Predictions of a model fitted to DFT for real and hypothetical materials (not first-principles results):

crystal  symmetry  case  theory  remark  result
Y₂ZrGeTe₆  #166  Te(Ge), in the growth that favours it most  ML-r²SCAN+rVV10 with HSE06 band edges  further charges may be stable  formation energy with the Fermi level at midgap 1.19 eV
Fe4In2O9  P-3c1  -  ML-DFT (r2SCAN)  -  electron effective mass 8.2 m₀
NpAuPd₆(1 0 0)  #123  -  ML-DFT (r2SCAN)  -  γ_surf 1.49 J/m²
MnSiO₄(1 0 0)  #109  -  ML-DFT (r2SCAN)  -  VBM depth below vacuum 7.72 eV
BaGe on GaAs(001)  -  -  ML-r²SCAN with HSE06 band edges  this method failed a lab check  electron Schottky barrier 0.47 eV
Tl₅S₂I  #140  -  ML-r²SCAN and r²SCAN+rVV10  -  static dielectric constant 32.3
Na₂CuTiO₄  #6  at 300 K  ML-r²SCAN+U  -  k_L (no isotope scattering) 4.7 W m-1 K-1
BaZnMoF7  P21/c  -  ML-r²SCAN+U  -  bulk modulus B_0 58 GPa
Pr₂CeO₅  #62  -  ML-DFT (r2SCAN)  -  effective mass of holes 3.23 m₀
Si0.53125Ge0.46875/Si0.0625Ge0.9375 on Ge(001)  -  -  ML-HSE06 + SOC  this method failed a lab check  VBO (Si₀.₅₃₁₂₅Ge₀.₄₆₈₇₅ − Si₀.₀₆₂₅Ge₀.₉₃₇₅) -0.27 eV
Ba3Si2P4  C2/c  -  ML-r²SCAN+rVV10  -  electron effective mass 0.45 m₀
Y6CuAg2  P-62m  -  ML-DFT (r2SCAN)  without LO-TO splitting  highest-frequency Γ mode without LO–TO splitting 164 cm^-1
amorphous Si₀.₅₆B₀.₃₁Zr₀.₀₈Al₀.₀₅O₁.₄₁₆N₀.₂₇  -  -  ML-r²SCAN+rVV10  a learned potential made the glass  Young's modulus (Y) 72 GPa
Zn₀.₃₇₅Cd₀.₆₂₅Se/GaAs₀.₅₆₂₅Sb₀.₄₃₇₅ (substrate: InP(110))  -  -  ML-HSE06 + SOC  this method failed a lab check  VBO (Zn₀.₃₇₅Cd₀.₆₂₅Se − GaAs₀.₅₆₂₅Sb₀.₄₃₇₅) -1.23 eV
ZrS₂(0001) [P3̄m1] on top of Cu(111) [Fm3̄m], lattice match 4  -  -  ML-r²SCAN+rVV10  this method failed a lab check  ideal work of separation (W_sep) 1.22 J/m²
Zn6SnSb  Cmcm  Zn and Sn on each other's sites, charge: 0  ML-DFT (r2SCAN)  -  energy required to interchange two atoms on nearby lattice sites 0.26 eV
LaZr2Zn  P4mm  -  ML-DFT (r2SCAN)  -  heat of formation -0.11 eV/atom
LaAu  #62  -  ML-DFT (r2SCAN)  -  unscreened plasma frequency 2.85 eV
VSe₂–monolayer WSe₂ interface  -  -  ML-r²SCAN+rVV10 with HSE06 band edges  this method failed a lab check  electron Schottky barrier 1.56 eV
amorphous Bi58Mg42 oxide  -  -  ML-r²SCAN with HSE06's shift  a learned potential made the glass; this method failed a lab check  estimated band gap energy by the Tauc method 3.18 eV
bilayer Nb3Br8  -  -  ML-r²SCAN+rVV10  this method failed a lab check  work of adhesion (W_ad) 0.235 J/m²
TlTaWO₆  #46  -  ML-DFT (r2SCAN)  -  effective mass of holes 3.9 m₀
Y₃Mg₈Al₂Cu₉Ag₂  #166  -  ML-DFT (r2SCAN)  -  bulk modulus B_0 77 GPa
NiO(SeO₄)  #85  -  ML-r²SCAN+U+rVV10 and HSE06  -  ε_inf 3.47
amorphous Si₂₀Sb₂₁Se₄₇Te₁₂  -  -  ML-r²SCAN with HSE06's shift  a learned potential made the glass; this method failed a lab check  estimated band gap energy by the Tauc method 1.44 eV
antimony in tungsten at 700 K  -  -  ML-DFT (r2SCAN)  -  segregation free energy at grain boundaries (ΔF_seg) -1.83 eV
K3AlInGa7Sb10  P-3m1  Sb migration by the vacancy mechanism, charge: -3, path: the easiest  ML-r²SCAN+rVV10 on a learned potential's paths  -  diffusion energy barrier 1.10 eV
Sb in Co at 900 K  -  -  ML-DFT (r2SCAN)  -  segregation free energy at grain boundaries (ΔF_seg) -0.66 eV
amorphous 92ZrO₂-8SiO₂ (mol%)  -  -  ML-r²SCAN+rVV10  a learned potential made the glass  Young's modulus (Y) 135 GPa
Y₃Ge₅/InGaAs₂(001) interface  -  -  ML-DFT (r2SCAN)  -  specific interfacial energy -0.19 J/m²
Cs3Ga6IrS12  R3  (10-11) surface, from the bulk band edges  ML-r²SCAN+rVV10  -  VBM depth below vacuum 5.05 eV
amorphous La₀.₇₆Si₀.₂₄O₁.₀₄₂N₀.₃₈₅  -  -  ML-DFT (r2SCAN)  a learned potential made the glass  form. energy -2.83 eV/atom